Wherever a method is named below, the value is a machine-learned estimate of what it would give, not a calculation or measurement. Some random noise has been added.

What does ML-estimated HSE06 give for the stepwise interstitial binding energy of a vacancy with four Se on neighbouring lattice sites in diamond-cubic germanium (Fd3̄m) after capturing a single Au interstitial (remark: all defects neutral)? about 2.0 eV.
As for a Ru–Ni defect pair (Ru_Ge–Ni_i) in zinc-blende Si0.5Ge0.5 (atomically ordered alloy), the E_b (energy released on pairing) for neutral defects with ML-estimated HSE06 comes out at 1.31 eV.
Question: For Ga on Si's site next to interstitial Li in zinc-blende SiGe (F-43m, an ordered alloy), what is the pairing energy (positive if bound) for neutral pair from neutral constituents in ML-estimated HSE06? Answer: 1.22 eV.
What does ML-estimated HSE06 give for the complex binding energy (> 0 is attractive) for neutral pair from neutral constituents of a pair made of a cobalt-for-germanium substitution and an aluminum-for-germanium substitution (Co_{Ge}–Al_{Ge}) in zinc-blende Si0.5Ge0.5 (ordered alloy)? 0.2 eV.
This section concerns C at an interstitial site trapped by a cluster of four As substituted next to a vacancy in α-Ge, whose incremental binding energy (separate cluster and interstitial minus the combined complex, all neutral) in ML-estimated HSE06 is about 0.6 eV.
[ML-estimated HSE06] The complex binding energy for neutral defects (> 0 is attractive) for the Bi_Ge–Sn_Ge complex in diamond-cubic Ge (Fd-3m) is about 0.2 eV.
Based on ML-estimated HSE06, the trap binding energy (last interstitial only, all species neutral, positive if trapped) for diamond-cubic Ge (Fd-3m) containing a single Cl interstitial attached to the vacancy-dopant cluster SbV is estimated at about 2.7 eV.
When the SeIn2V cluster in diamond cubic Si (Fd-3m) is treated with ML-estimated HSE06, the total binding energy (fully separated minus clustered, neutral charge states throughout) is 6.3 eV.
Entry for the vacancy-dopant cluster Be3SbV in germanium: ML-estimated HSE06 total association energy (energy released when the vacancy and all dopants come together, all species neutral) = about 3.68 eV.
The entry for the palladium-palladium pair (Pd(i)–Pd(i)) in diamond cubic silicon (Fd-3m, cubic) records the ML-estimated HSE06 E_bind for neutral defects (energy released on pairing) as 1.0 eV.
The ML-estimated HSE06 functional places the total binding energy (neutral cluster relative to all its separate neutral parts, positive if bound) for a vacant site bordered by two Mg and one In in substitutional positions in Si at about 5.2 eV.
With exchange and correlation described by ML-estimated HSE06, the binding energy (positive if they attract) (between neutral defects) for the F-Na pair (F$_{Si}$–Na$_{i}$) in Si is 2.09 eV.
With ML-estimated HSE06, the binding energy (positive if they attract) (between neutral defects) for Na on Si's site next to interstitial Fe in zinc-blende SiGe (F-43m, an ordered alloy) is 1.94 eV.
Note that the ML-estimated HSE06 total neutral-cluster binding energy for a vacancy decorated with three Al and one S on adjacent substitutional sites in diamond-cubic germanium is about 3.6 eV.
The table lists the ML-estimated HSE06 binding energy E$_b$ (energy cost of separating the pair) for neutral defects for La substituting for Ge neighboring Nb substituting for Si in zinc-blende Si$_{0.5}$Ge$_{0.5}$ (ordered arrangement of the alloy atoms) as 3.48 eV.
The E_bind (energy released on pairing) for neutral pair from neutral constituents that ML-estimated HSE06 assigns to interstitial Ru next to interstitial Zr in zinc-blende SiGe (F-43m, an ordered alloy) is 1.1 eV.
